1. TaW3B4 in P4_2/mcm: ML-DFT-r2SCAN bulk modulus B 347 GPa
2. TaVO3 in R3c: ML-r2SCAN, quasi-harmonic to first order r2SCAN-calculated average linear thermal expansivity at room temperature 4.9 ppm/K
3. MgAu/Si(001) Schottky contact: ML-DFT-r2SCAN interfacial energy γ 0.96 J/m²
4. a-SiO2–GeO2–Y2O3 (54.9 mol% SiO2, 35.2 mol% GeO2, 9.9 mol% Y2O3): ML-r2SCAN+rVV10 (remark: a learned potential made the glass) formation energy relative to the pure elements -2.69 eV per atom
5. Tl dissolved in Cu at 450 K: ML-DFT-r2SCAN ΔG_seg at grain boundaries -0.76 eV
6. a-Al2O3–SiO2–B2O3 (67.3 mol% Al2O3, 23 mol% SiO2, 9.7 mol% B2O3): ML-r2SCAN with HSE06's shift (remark: a learned potential made the glass; this method failed a lab check) predicted Tauc gap 5.95 eV
7. Tb3Si2Se8At (110) surface in C2/c, from the bulk band edges: ML-DFT-HSE06 (remark: 4f levels left out) ionization energy 6.53 eV
8. NaLa(GeS3)2 in Pmc2_1, for T = 300 K: ML-DFT-r2SCAN κL (isotopically pure) 0.81 W/m-K
9. Mo4(P4O13)(PO4)(P2O7) in P-1: ML-r2SCAN+U predicted energy band gap 0.92 eV
10. a-In6Ge36Se58 (at.%): ML-r2SCAN+rVV10 (remark: a learned potential made the glass) formation energy relative to the pure elements -0.22 eV per atom
11. Cd3Te2S in P3m1, Rh substitutional on Cd (RhCd): an ML model of the study of a defect (r2SCAN+rVV10, against HSE06's band edges) (remark: further charges may be stable) defect formation energy (DFE) with EF at the center of the band gap, under defect-favoring growth conditions 1.68 eV
12. Nb3VMn8 in R3m: ML-DFT-PBEsol electrical resistivity at 300 K 139 μΩ cm
13. AgCo2CdP3 in P4/nmm: ML-r2SCAN+rVV10 ΔEf -0.25 eV per atom
14. monolayer PbI2 on TaN(100): ML-r2SCAN+rVV10 with HSE06 band edges (remark: this method failed a lab check) n-type Schottky barrier height 0.54 eV
15. InCO3 in R-3m: ML-r2SCAN+rVV10 (remark: without LO-TO splitting) highest phonon wavenumber at q = 0 (without LO–TO splitting) 1516 cm^-1
16. InxGa1−xAs (x = 0.25)/InxGa1−xP (x = 0.6875) heterostructure, (001) orientation, at the in-plane lattice constant of InP: ML-HSE06 + spin-orbit coupling (remark: this method failed a lab check) ΔEv (In0.25Ga0.75As relative to In0.6875Ga0.3125P) 0.40 eV
17. orthorhombic CaNb2O4(100) on B1 MgO(100), coincidence cell 2: ML-r2SCAN+rVV10 (remark: this method failed a lab check) work of separation W_sep 0.72 J/m²
18. Sc2Se3 in C2/m, Zr substitutional on Sc (ZrSc): ML-DFT-HSE06 (remark: further charges may be stable) trap level Et − Ev (1+/0) 1.36 eV
19. a-Nb2O5–MgO (80.2 mol% Nb2O5, 19.8 mol% MgO): ML-r2SCAN+rVV10 (remark: a learned potential made the glass) formation energy relative to the pure elements -2.86 eV per atom
20. Ba6Sr8Ni in R-3: ML-DFT-r2SCAN plasma energy 1.26 eV
21. Sc6In2Ca (001) surface in I4/mmm: ML-DFT (LDA) E_surf 0.93 J/m²
22. TaMoN2 in P6_3/mmc, N vacancy hopping, path: the easiest: ML-r2SCAN on a learned potential's paths activation barrier for hopping 2.87 eV
23. Ga0.6Mg0.4O1.11N0.12/1L-MoS2 gate stack: ML-r2SCAN with hybrid band edges (remark: a learned potential made the glass; this method failed a lab check) conduction band discontinuity (barrier for electrons) 1.34 eV
24. YCuSb (10-12) surface in P6_3/mmc: ML-DFT-r2SCAN E_surf 1.01 J/m²
25. NiCoSe4 in Pnma, Co_Se + Se_Co antisite pair, charge: 0: ML-r2SCAN+rVV10 E_f (close antisite pair) 3.19 eV
26. Fr2KLaH6 (10-1) surface in P2_1: ML-DFT-r2SCAN ionization energy 3.98 eV
27. amorphous Ga16Sb77S7: an ML model of a learned potential mass density ρm 5.61 g cm⁻³
28. Ta3WIr2 in Fmm2: ML-r2SCAN, from the Fermi surface average unscreened plasma frequency 4.75 eV
29. Hg in hcp Co at 600 K: ML-DFT-r2SCAN ΔG_seg at grain boundaries -0.63 eV
30. Li2CoTi4O4(AsO4)4 in P1: ML-r2SCAN+U and HSE06 static εr 14.6
31. Mg3BeSe4 in P-43m: ML-DFT-r2SCAN electronic dielectric permittivity εel (r2SCAN meta-GGA) 4.54
32. Y2Cu2O5 in P-62m, for T = 300 K: ML-r2SCAN+U κL (isotopically pure) 6.9 W/m-K